compound  space group  theory  hole mass [m_0]
CdHgAsBr  Pmc21  ML-r2SCAN+rVV10  0.53
lithium magnesium chloride Li2MgCl4  P4122  ML-r2SCAN+rVV10  3.5